To the reader: each result here is what a machine-learned model estimates the named functional would give, not a calculation or measurement. Some random noise has been added.

For Pb(111) on Pb-ended tetragonal perovskite-type PbTiO3(100) with 1.3e15 F atoms per square centimetre trapped beneath the film (remark: not checked against measurements), ML-predicted r2SCAN gives the relaxed work of separation (cost per unit area of detaching the film, with the impurity on the more favourable face) as about 0.2 J/m².
Applied to Pd(001) on CdF2(111) (fluorite structure) with 8.8 atoms/nm² of Cl trapped beneath the film (remark: not checked against measurements), ML-predicted r2SCAN gives the work of separation as about 0.3 J/m2.
Checked the ML-predicted r2SCAN+rVV10 relaxed work of separation for an interface holding O impurities at 2.9e14 cm⁻² between Mo(110) and CrB-type NbB(111) (remark: this method has passed no lab check, and failed one on pairs that react) and got 4.0 J/m².
Question: For a film of Ni(111) on ZrO2(101) (tetragonal zirconia structure) with an amount of B equivalent to 1/4 ML at the interface (remark: not checked against measurements), what is the work of adhesion (energy per area to part the interface into relaxed surfaces, leaving the impurity where the energy is lower) in ML-predicted r2SCAN? Answer: 1.9 J/m2.
For the Bi(0001)/monoclinic tungsten trioxide-type WO3(001) interface with 6.5 atoms/nm² of O (remark: this method failed a lab check: a work of adhesion's change between two substrates), the ML-predicted r2SCAN+rVV10 relaxed film-substrate work of separation is about 0.4 J/m2.
Note that the ML-predicted r2SCAN relaxed separation work for Cu(001) on TaN-ended ε-Fe2N-type Ta2N(-12-11) with an amount of C equivalent to 0.75 ML between them (remark: not checked against measurements) is about 2.0 J/m².
Turning to the Cu(001)/Sr-ended SrMoO3(001) (cubic perovskite structure) boundary decorated with an amount of S equivalent to 1/4 ML (remark: not checked against measurements), the ML-predicted r2SCAN relaxed adhesion energy (work per area to split the interface, minimized over which surface keeps the impurity) amounts to 0.9 J/m².
We report the ML-predicted r2SCAN+rVV10 impurity-modified work of separation for NiAl(110) bonded to MnP-type NiSi(111) with C at an areal density of 6.2 nm^-2 in between (remark: this method has passed no lab check, and failed one on pairs that react) as 2.8 J/m².
The relaxed separation energy per unit area obtained with ML-predicted r2SCAN for Si3N4(0001) (α-silicon nitride structure) coated with Rh(111), with a sheet density of 3.9e14 C atoms per cm² at the boundary (remark: not checked against measurements) is 1.71 J/m2.
With ML-predicted r2SCAN, the relaxed adhesion energy (work per area to split the interface, minimized over which surface keeps the impurity) for the interface between Pt3Sn(111) and TiC(001) (rock salt structure) containing a sheet density of 9.3e14 H atoms per cm² (remark: not checked against measurements) is 1.1 J/m2.
Result for Al3Sc(111) in contact with FeB-type TiSi(001) across an interface containing 7.1 atoms/nm² of H (remark: not checked against measurements), ML-predicted r2SCAN level, work of separation after relaxation: about 1.8 J/m2.
Checked the ML-predicted r2SCAN+rVV10 separation energy per unit area (after relaxation, impurity kept on the side that minimizes the energy) for Al-ended 211 MAX-type Nb2AlC(0001) covered first with O at a dose of 6.7e14 cm^-2 and then with Cu(111) (remark: this method has passed no lab check, and failed one on pairs that react) and got 2.3 J/m².
Density functional theory with ML-predicted r2SCAN+rVV10 puts the relaxed work of separation (impurity left on the energetically preferred surface) for Nb(110) in contact with Ta2B(101) (CuAl2 structure) across an interface containing Mg at 0.83 monolayer coverage (remark: this method has passed no lab check, and failed one on pairs that react) at 2.48 J/m².
